Estimated by a model fitted to DFT

MgIn<sub>2</sub>S<sub>4</sub> (100)/MnS (100) | ML-r²SCAN+rVV10 | work of separation W<sub>sep</sub>: 0.62 J/m^2
Lu (0001)/ScAl<sub>3</sub> (100) | ML-r²SCAN+rVV10 | work of separation W<sub>sep</sub>: 3.21 J/m^2